Machine-learning estimates, not calculations

| crystal | functional | interface separation energy [J/m^2] |
|---|---|---|
| Ag (100) (Fm-3m)/TaMoN (001) (P4/nmm) interface | estimated r2SCAN+rVV10 | 1.57 |
| BaBr<sub>2</sub> (101) (Pnma)/AlN (10-10) (P6<sub>3</sub>mc) interface | estimated r2SCAN+rVV10 | 0.94 |